Within ML-r²SCAN with HSE06's shift, amorphous Si77Ca23 oxynitride with 17% N (remark: a learned potential made the glass; this method failed a lab check) is found to have a predicted Tauc gap of 5.85 eV.
amorphous yttrium lanthanum indium oxynitride (La/(Y+La+In) = 0.3, In/(Y+La+In) = 0.3, N/(N+O) = 0.51) was studied in ML-r²SCAN with HSE06's shift (remark: a learned potential made the glass; this method failed a lab check), where its predicted Tauc gap equals 2.55 eV.
amorphous lanthanum aluminum oxynitride (Al/(La+Al) = 0.35, N/(N+O) = 0.27) was studied in ML-r²SCAN with HSE06's shift (remark: a learned potential made the glass; this method failed a lab check), where its predicted Tauc gap equals 3.47 eV.
amorphous Bi51Ga26La18Zn5 oxide was studied in ML-r²SCAN with HSE06's shift (remark: a learned potential made the glass; this method failed a lab check), where its predicted Tauc gap equals 3.29 eV.
amorphous Si89B11 oxynitride with 74% N was studied in ML-r²SCAN with HSE06's shift (remark: a learned potential made the glass; this method failed a lab check), where its predicted Tauc gap equals 4.68 eV.
amorphous Al0.46Si0.35B0.19O1.68 was studied in ML-r²SCAN with HSE06's shift (remark: a learned potential made the glass; this method failed a lab check), where its predicted Tauc gap equals 6.53 eV.
amorphous Si0.16Te0.2S0.64 was studied in ML-r²SCAN with HSE06's shift (remark: a learned potential made the glass; this method failed a lab check), where its predicted Tauc gap equals 1.24 eV.
Within ML-r²SCAN with HSE06's shift, amorphous In0.56Hf0.29Sn0.15O1.72 (remark: a learned potential made the glass; this method failed a lab check) is found to have a predicted Tauc gap of 2.93 eV.
amorphous In0.15Ge0.04Sb0.12Se0.69 was studied in ML-r²SCAN with HSE06's shift (remark: a learned potential made the glass; this method failed a lab check), where its predicted Tauc gap equals 1.36 eV.
Within ML-r²SCAN with HSE06's shift, amorphous Pb0.71Te0.18La0.11O1.23 (remark: a learned potential made the glass; this method failed a lab check) is found to have a predicted Tauc gap of 2.84 eV.
Within ML-r²SCAN with HSE06's shift, amorphous Mg42Al26Sc20Hf12 oxide (remark: a learned potential made the glass; this method failed a lab check) is found to have a predicted Tauc gap of 5.57 eV.
amorphous Ge0.41B0.36Sr0.23O1.59 was studied in ML-r²SCAN with HSE06's shift (remark: a learned potential made the glass; this method failed a lab check), where its predicted Tauc gap equals 5.14 eV.
Within ML-r²SCAN with HSE06's shift, amorphous Ta0.54Ba0.24Na0.22O1.7 (remark: a learned potential made the glass; this method failed a lab check) is found to have a predicted Tauc gap of 5.07 eV.
Within ML-r²SCAN with HSE06's shift, amorphous Sb0.39Se0.35S0.26 (remark: a learned potential made the glass; this method failed a lab check) is found to have a predicted Tauc gap of 1.53 eV.
Within ML-r²SCAN with HSE06's shift, amorphous La38B37Sc25 oxynitride with 32% N (remark: a learned potential made the glass; this method failed a lab check) is found to have a predicted Tauc gap of 3.87 eV.
Within ML-r²SCAN with HSE06's shift, amorphous silicon yttrium lanthanum oxynitride (Y/(Si+Y+La) = 0.4, La/(Si+Y+La) = 0.1, N/(N+O) = 0.23) (remark: a learned potential made the glass; this method failed a lab check) is found to have a predicted Tauc gap of 4.75 eV.
Within ML-r²SCAN with HSE06's shift, amorphous silicon magnesium oxynitride (Mg/(Si+Mg) = 0.38, N/(N+O) = 0.64) (remark: a learned potential made the glass; this method failed a lab check) is found to have a predicted Tauc gap of 4.69 eV.
Within ML-r²SCAN with HSE06's shift, amorphous Mg0.28Te0.09Se0.63 (remark: a learned potential made the glass; this method failed a lab check) is found to have a predicted Tauc gap of 1.70 eV.
amorphous Ge0.48Sb0.12Se0.17S0.23 was studied in ML-r²SCAN with HSE06's shift (remark: a learned potential made the glass; this method failed a lab check), where its predicted Tauc gap equals 0.59 eV.
Within ML-r²SCAN with HSE06's shift, amorphous Zr0.74Ti0.26O2 (remark: a learned potential made the glass; this method failed a lab check) is found to have a predicted Tauc gap of 4.38 eV.
amorphous Bi44Y36Si20 oxide was studied in ML-r²SCAN with HSE06's shift (remark: a learned potential made the glass; this method failed a lab check), where its predicted Tauc gap equals 3.68 eV.
Within ML-r²SCAN with HSE06's shift, amorphous Si0.48Mg0.29Al0.23O1.59 (remark: a learned potential made the glass; this method failed a lab check) is found to have a predicted Tauc gap of 6.03 eV.
Within ML-r²SCAN with HSE06's shift, amorphous Al0.75Si0.15Zr0.1O1.63 (remark: a learned potential made the glass; this method failed a lab check) is found to have a predicted Tauc gap of 5.70 eV.
amorphous Ga0.08Ge0.2Si0.42Te0.3 was studied in ML-r²SCAN with HSE06's shift (remark: a learned potential made the glass; this method failed a lab check), where its predicted Tauc gap equals 0.79 eV.
amorphous B0.78Si0.13Li0.09O1.47 was studied in ML-r²SCAN with HSE06's shift (remark: a learned potential made the glass; this method failed a lab check), where its predicted Tauc gap equals 7.85 eV.
Within ML-r²SCAN with HSE06's shift, amorphous Ag33Se67 (remark: a learned potential made the glass; this method failed a lab check) is found to have a predicted Tauc gap of 0.71 eV.
Within ML-r²SCAN with HSE06's shift, amorphous W0.83Ge0.1Si0.07 (remark: a learned potential made the glass; this method failed a lab check) is found to have a predicted Tauc gap of 2.90 eV.
Within ML-r²SCAN with HSE06's shift, amorphous Zn54Ge37Hf9 oxide (remark: a learned potential made the glass; this method failed a lab check) is found to have a predicted Tauc gap of 3.48 eV.
Within ML-r²SCAN with HSE06's shift, amorphous Al0.74La0.13K0.06Ga0.07O1.44 (remark: a learned potential made the glass; this method failed a lab check) is found to have a predicted Tauc gap of 5.85 eV.
Within ML-r²SCAN with HSE06's shift, amorphous Ge0.14Sb0.28Se0.58 (remark: a learned potential made the glass; this method failed a lab check) is found to have a predicted Tauc gap of 1.31 eV.
amorphous Y52Al48 oxide was studied in ML-r²SCAN with HSE06's shift (remark: a learned potential made the glass; this method failed a lab check), where its predicted Tauc gap equals 5.62 eV.
Within ML-r²SCAN with HSE06's shift, amorphous Ga0.3Ti0.29Y0.24Si0.17O1.73 (remark: a learned potential made the glass; this method failed a lab check) is found to have a predicted Tauc gap of 4.48 eV.